Within ML-DFT (r2SCAN), a (021)-oriented orthorhombic La₉Mg₂CuRuRh₂ surface (Cmmm, orthorhombic) is found to have an Ead of H using r²SCAN of -0.89 eV.

Within ML-RPBE, a (001)-oriented orthorhombic Nd₂Ni₂Ga surface (Immm, orthorhombic) is found to have a nitrogen adsorption energy calculated with the RPBE functional of -0.86 eV.

a (210)-oriented cubic Sm₂ScInTeSe surface (F4̄3m, cubic) was studied in an ML model of the study of adsorption in HSE06 (starting from r2SCAN's structures), where its S adsorption energy (HSE06) equals -2.49 eV.

a (311̄)-oriented monoclinic Ti₂Hf₂Fe₃ surface (C2/m, monoclinic) was studied in ML-RPBE, where its carbon adsorption energy calculated with the RPBE functional equals 0.83 eV.

Within an ML model of the study of adsorption in HSE06+D4 (starting from r2SCAN+rVV10's structures), a (100)-oriented cubic PdAsS surface (P2₁3, cubic) is found to have an adsorption energy of sulfur from HSE06 with the D4 dispersion correction of 0.35 eV.

Within ML-RPBE, a (101̄0)-oriented hexagonal Zr₅Sb₃Ca surface (P6₃/mcm, hexagonal) is found to have an energy of adsorption of HCOO (GGA-RPBE) of -3.13 eV.

Within an ML model of the study of adsorption in HSE06+D4 (starting from r2SCAN's structures), a (001)-oriented tetragonal TiLi₄N₅ surface (I4/m, tetragonal) is found to have an adsorption energy of hydrogen from HSE06 with the D4 dispersion correction of -1.16 eV.

Within ML-BEEF-vdW, on RPBE's structures, a (010)-oriented orthorhombic iron(III) tantalate surface (Cmmm, orthorhombic) is found to have an energy of adsorption Ead of oxygen at the BEEF-vdW level of 3.32 eV.

The (01-11) surface of Hf3Sc3Ag4Bi2Ru4 (P-3m1) was studied in ML-RPBE, where its hydrogen adsorption energy calculated with the RPBE functional equals -0.56 eV.

Within ML-RPBE, a (001)-oriented orthorhombic holmium oxide surface (Fddd, orthorhombic) is found to have a hydrogen adsorption energy calculated with the RPBE functional of 0.88 eV.

The (001) surface of FeCrTe4 (P2/m) was studied in an ML model of the study of adsorption in HSE06+D4 (starting from r2SCAN's structures), where its E_ads of OH (HSE06+D4) equals 1.08 eV.

Within ML-RPBE, the (101) surface of Pd4RhNb (C2/m) is found to have an energy of adsorption of OH (GGA-RPBE) of -0.55 eV.

Within an ML model of the study of adsorption in HSE06 (starting from r2SCAN's structures), a (103)-oriented orthorhombic KDyV₃Sb₆ surface (Immm, orthorhombic) is found to have a H adsorption energy (HSE06) of -0.06 eV.

Within ML-RPBE, a (100)-oriented orthorhombic Ta₅Al surface (Cmmm, orthorhombic) is found to have a hydrogen adsorption energy calculated with the RPBE functional of -0.88 eV.

a (0001)-oriented hexagonal LaSc₂Zn₆ surface (P6/mmm, hexagonal) was studied in an ML model of the study of adsorption in HSE06+D4 (starting from r2SCAN+rVV10's structures), where its adsorption energy of oxygen from HSE06 with the D4 dispersion correction equals -2.51 eV.

The (210) surface of NbS4 (P4/mcc) was studied in ML-DFT (r2SCAN), where its E_ads of OH (r2SCAN) equals 0.28 eV.

a (111)-oriented cubic YScZnInRh₄ surface (Fm3̄m, cubic) was studied in an ML model of the study of adsorption in HSE06 (starting from r2SCAN's structures), where its H adsorption energy (HSE06) equals -0.85 eV.

a (331̄)-oriented monoclinic Hf₄GeC₂P surface (Cm, monoclinic) was studied in ML-RPBE, where its oxygen adsorption energy calculated with the RPBE functional equals -1.66 eV.

Within ML-RPBE, a (131)-oriented orthorhombic SrNi₄Ga₂ surface (Cmmm, orthorhombic) is found to have a sulfur adsorption energy calculated with the RPBE functional of -2.00 eV.

a (011̄1)-oriented trigonal Gd₂ZrN₃ surface (P3̄m1, trigonal) was studied in ML-DFT (r2SCAN), where its E_ads of NH₃ (r2SCAN) equals -0.91 eV.

The (103) surface of ThMo2Si2C (P4/mmm) was studied in ML-DFT (r2SCAN), where its Ead of H using r²SCAN equals -0.75 eV.

The (110) surface of TiRh2Ir (P4/mmm) was studied in ML-RPBE, where its oxygen adsorption energy calculated with the RPBE functional equals -0.62 eV.

a (110)-oriented orthorhombic YZnPt₃ surface (Cmmm, orthorhombic) was studied in ML-RPBE, where its energy of adsorption of CO (GGA-RPBE) equals -1.33 eV.

a (010)-oriented monoclinic Sc₆PdP₂Se₃ surface (C2/m, monoclinic) was studied in ML-DFT (r2SCAN), where its E_ads of CH₃ (r2SCAN) equals 0.18 eV.

a (110)-oriented cubic ScIn₃Te₅IrRh₃ surface (P4̄3m, cubic) was studied in ML-RPBE, where its energy of adsorption of CO (GGA-RPBE) equals -1.67 eV.

a (112̄0)-oriented hexagonal Y₄C₂BiS surface (P6̄m2, hexagonal) was studied in an ML model of the study of adsorption in HSE06 (starting from r2SCAN's structures), where its E_ads of CO (HSE06) equals -1.93 eV.

Within ML-RPBE, a (151)-oriented orthorhombic CoSn₉Ir₂ surface (Cmmm, orthorhombic) is found to have a nitrogen adsorption energy calculated with the RPBE functional of 0.89 eV.

a (001)-oriented orthorhombic Hf₁₉Os₂₅Ga₁₁ surface (Fmm2, orthorhombic) was studied in ML-RPBE, where its oxygen adsorption energy calculated with the RPBE functional equals -0.96 eV.

Within an ML model of the study of adsorption in HSE06 (starting from r2SCAN's structures), a (010)-oriented orthorhombic Zn₃CoSe₄ surface (Pmc2₁, orthorhombic) is found to have an E_ads of CO (HSE06) of -0.44 eV.

Within ML-DFT (r2SCAN), a (310)-oriented monoclinic Sr₃Y₄S₈ surface (C2/m, monoclinic) is found to have an Ead of O using r²SCAN of -0.88 eV.

Within an ML model of the study of adsorption in HSE06 (starting from r2SCAN+rVV10's structures), a (112̄1)-oriented hexagonal ZrSn₂ surface (P6₂22, hexagonal) is found to have a S adsorption energy (HSE06) of -2.10 eV.

Within an ML model of the study of adsorption in HSE06+D4 (starting from r2SCAN+rVV10's structures), a (0001)-oriented hexagonal CaNd₅Mg₃ surface (P6₃/mcm, hexagonal) is found to have an adsorption energy of oxygen from HSE06 with the D4 dispersion correction of -3.25 eV.